CaSeO4 in Ima2 by ML-PBE0 => ε(0) 8.6
Sc$_2$Si$_3$O$_3$N$_4$ in P$\bar{4}$2$_1$m by ML-r²SCAN => ε(0) 14.5
CaMgRh$_2$O$_5$ in Pnnm by ML-r2SCAN+U and HSE06 => ε(0) 13.1
YAgSc4S8 in R3m by ML-r²SCAN => ε(0) 14.3
CsZn2(BO3)Cl2 in R32 by ML-r²SCAN => ε(0) 4.94
MgAl$_4$Se$_7$ in C2 by ML-HSEsol => ε(0) 7.6
CrH$_2$As$_3$S$_{10}$·2H$_2$O in P2/c by ML-r2SCAN+U+rVV10 and HSE06 => ε(0) 7.1
ordered Sr$_4$Sn$_{0.25}$Ge$_{0.75}$Te$_2$ in Cc by ML-r2SCAN and r2SCAN+rVV10 => ε(0) 16.3
CuSb2F12 in P-1 by ML-r2SCAN and r2SCAN+rVV10 => ε(0) 4.77
KSc$_3$TaO$_9$ in C222$_1$ by ML-HSE => ε(0) 16.9
Co(O$_2$)F$_2$ in P2/c by ML-r2SCAN+U and HSE06 => ε(0) 4.46
Au$_2$ZnSiTe$_2$Se$_2$ in P$\bar{1}$ by ML-r²SCAN => ε(0) 10.5